Surrogate-model predictions for materials that may not exist.

Within ML-r2SCAN+U and HSE06, RbCoO2 (I-42d) is found to have an electronic permittivity of 4.2.